Values estimated by a neural network for materials that may not exist.

I41md TaAs(001) on P42/mmc PtS(101) by ML-r²SCAN+rVV10 with HSE06 band edges (remark: this method failed a lab check) => Ec − EF at the interface 0.8 eV
InGaSb₂(001) [zincblende (100)] with a BaMoO₃(100) overlayer by ML-r²SCAN+rVV10 with HSE06 band edges (remark: this method failed a lab check) => Ec − EF at the interface 0.1 eV
niobium dioxide (101) with a thorium monotelluride (110) overlayer by ML-r²SCAN+rVV10 with HSE06 band edges (remark: this method failed a lab check) => Ec − EF at the interface 0.3 eV
Im-3m Fe(110) on Fm-3m PbS(100) by ML-r²SCAN+rVV10 with HSE06 band edges (remark: this method failed a lab check) => Ec − EF at the interface -0.1 eV
sodium bismuthate (0001) with a titanium diantimonide (101) overlayer by ML-r²SCAN+rVV10 with HSE06 band edges (remark: this method failed a lab check) => Ec − EF at the interface -0.7 eV
CaSnF₆(01-12) with a palladium diarsenide (110) overlayer by ML-r²SCAN+rVV10 with HSE06 band edges (remark: this method failed a lab check) => Ec − EF at the interface 1.6 eV
lanthanum oxysulfide (0001) with a silver(111) overlayer by ML-r²SCAN+rVV10 with HSE06 band edges (remark: this method failed a lab check) => Ec − EF at the interface 1.7 eV
P63/mmc Co(10-10) on Fm-3m PbTe(100) by ML-r²SCAN+rVV10 with HSE06 band edges (remark: this method failed a lab check) => Ec − EF at the interface -0.3 eV
zirconium silicate (100) with a pentatantalum trisilicide (110) overlayer by ML-r²SCAN+rVV10 with HSE06 band edges (remark: this method failed a lab check) => Ec − EF at the interface 1.6 eV
P213 CoSi(100) on Amm2 La4O4Se3(110) by ML-r²SCAN+rVV10 with HSE06 band edges (remark: this method failed a lab check) => Ec − EF at the interface 0.8 eV
tricalcium tungstate (010) with a hafnium(0001) overlayer by ML-r²SCAN+rVV10 with HSE06 band edges (remark: this method failed a lab check) => Ec − EF at the interface 0.2 eV
Immm V3B4(001) on P42/mnm ZnF2(100), fit 2 by ML-r²SCAN+rVV10 with HSE06 band edges (remark: this method failed a lab check) => Ec − EF at the interface 1.1 eV